Approximate values from a learned model for real and hypothetical materials.

1. hexagonal CaP(10-10) covered by cubic Co2MnGa(100): ML-r2SCAN+rVV10 with HSE06 band edges (remark: this method failed a lab check) Schottky barrier Φn 0.34 eV
2. orthorhombic MgTe2O5(001) covered by cubic Co2FeAl(100): ML-r2SCAN+rVV10 with HSE06 band edges (remark: this method failed a lab check) Schottky barrier Φn 2.03 eV
3. cubic GaAs(100) covered by cubic Ca(100): ML-r2SCAN+rVV10 with HSE06 band edges (remark: this method failed a lab check) Schottky barrier Φn 0.52 eV
4. cubic BaSe(100) covered by cubic Ag(111): ML-r2SCAN+rVV10 with HSE06 band edges (remark: this method failed a lab check) Schottky barrier Φn 0.68 eV
5. trigonal SrMg2Sb2(0001) covered by cubic ZrN(100): ML-r2SCAN+rVV10 with HSE06 band edges (remark: this method failed a lab check) Schottky barrier Φn 0.16 eV
6. SiC(100) (F-43m) covered by cubic V3Sb(100), fit 2: ML-r2SCAN+rVV10 with HSE06 band edges (remark: this method failed a lab check) Schottky barrier Φn 0.43 eV
7. orthorhombic CaNb2O6(010) covered by monoclinic MoTe2(001): ML-r2SCAN+rVV10 with HSE06 band edges (remark: this method failed a lab check) Schottky barrier Φn 1.69 eV
8. rhombohedral Ga7Te10(01-12) covered by cubic ErMg(100): ML-r2SCAN+rVV10 with HSE06 band edges (remark: this method failed a lab check; 4f levels left out) Schottky barrier Φn 0.73 eV
9. orthorhombic FeP2(001) covered by cubic Mo3Ge(111), fit 3: ML-r2SCAN+rVV10 with HSE06 band edges (remark: this method failed a lab check) Schottky barrier Φn 0.74 eV
10. R-3m Pt3Te4(0001) on I-4 Cu2ZnSnSe4(100): ML-r2SCAN+rVV10 with HSE06 band edges (remark: this method failed a lab check) Schottky barrier Φn 0.06 eV
11. P63/mmc Dy(0001) on P4mm BaTiO3(110): ML-r2SCAN+rVV10 with HSE06 band edges (remark: this method failed a lab check; 4f levels left out) Schottky barrier Φn 0.02 eV
12. cubic RbH(100) covered by orthorhombic V2B3(010): ML-r2SCAN+rVV10 with HSE06 band edges (remark: this method failed a lab check) Schottky barrier Φn 0.12 eV
13. cubic In2O3(110) covered by trigonal Ta2N(10-10): ML-r2SCAN+rVV10 with HSE06 band edges (remark: this method failed a lab check) Schottky barrier Φn -0.50 eV
14. SiC(110) (F-43m) covered by cubic Ni3Ge(110): ML-r2SCAN+rVV10 with HSE06 band edges (remark: this method failed a lab check) Schottky barrier Φn 0.79 eV
15. rhombohedral RbTbS2(0001) covered by hexagonal Y5Si3(10-10): ML-r2SCAN+rVV10 with HSE06 band edges (remark: this method failed a lab check; 4f levels left out) Schottky barrier Φn 1.68 eV
16. monoclinic HfSe3(001) covered by orthorhombic W2C(010): ML-r2SCAN+rVV10 with HSE06 band edges (remark: this method failed a lab check) Schottky barrier Φn 0.07 eV
17. trigonal SrZn2P2(0001) covered by cubic HoMg(100): ML-r2SCAN+rVV10 with HSE06 band edges (remark: this method failed a lab check; 4f levels left out) Schottky barrier Φn 0.53 eV
18. Pm-3m Ni3Si(100) on P-3m1 CaZn2As2(0001): ML-r2SCAN+rVV10 with HSE06 band edges (remark: this method failed a lab check) Schottky barrier Φn 0.63 eV
19. cubic BaO(100) covered by cubic CoAl(100): ML-r2SCAN+rVV10 with HSE06 band edges (remark: this method failed a lab check) Schottky barrier Φn 0.53 eV
20. cubic CdO(100) covered by hexagonal Hf(10-10), fit 2: ML-r2SCAN+rVV10 with HSE06 band edges (remark: this method failed a lab check) Schottky barrier Φn -1.07 eV
21. tetragonal CaWO4(001) covered by cubic Ag(111), fit 2: ML-r2SCAN+rVV10 with HSE06 band edges (remark: this method failed a lab check) Schottky barrier Φn 0.93 eV
22. tetragonal AgGaS2(101) covered by cubic Al(100): ML-r2SCAN+rVV10 with HSE06 band edges (remark: this method failed a lab check) Schottky barrier Φn 0.70 eV
23. cubic CdSe(110) covered by cubic PrMg(100): ML-r2SCAN+rVV10 with HSE06 band edges (remark: this method failed a lab check; 4f levels left out) Schottky barrier Φn -0.22 eV
24. Pnma Ru4Si3(001) on P63/mmc BaAgSb(10-10): ML-r2SCAN+rVV10 with HSE06 band edges (remark: this method failed a lab check) Schottky barrier Φn 0.58 eV
25. rhombohedral KBrO3(11-20) covered by cubic ScRh3(110): ML-r2SCAN+rVV10 with HSE06 band edges (remark: this method failed a lab check) Schottky barrier Φn 1.69 eV
26. cubic TaRuSb(110) covered by tetragonal Fe2B(101), fit 2: ML-r2SCAN+rVV10 with HSE06 band edges (remark: this method failed a lab check) Schottky barrier Φn 0.54 eV
27. Pm-3m Fe4N(110) on R-3m RbLaO2(0001): ML-r2SCAN+rVV10 with HSE06 band edges (remark: this method failed a lab check) Schottky barrier Φn 4.05 eV
28. I4/mcm Fe2B(101) on P-3m1 ZrS2(0001): ML-r2SCAN+rVV10 with HSE06 band edges (remark: this method failed a lab check) Schottky barrier Φn 0.27 eV
29. cubic La2Zr2O7(110) covered by hexagonal Be(10-10): ML-r2SCAN+rVV10 with HSE06 band edges (remark: this method failed a lab check) Schottky barrier Φn 1.55 eV
30. cubic Na2Se(111) covered by hexagonal Be(10-10): ML-r2SCAN+rVV10 with HSE06 band edges (remark: this method failed a lab check) Schottky barrier Φn 1.34 eV
31. orthorhombic PbCl2(001) covered by cubic YAg(111): ML-r2SCAN+rVV10 with HSE06 band edges (remark: this method failed a lab check) Schottky barrier Φn 0.63 eV
32. cubic CaF2(111) covered by tetragonal TiSb2(110): ML-r2SCAN+rVV10 with HSE06 band edges (remark: this method failed a lab check) Schottky barrier Φn 3.01 eV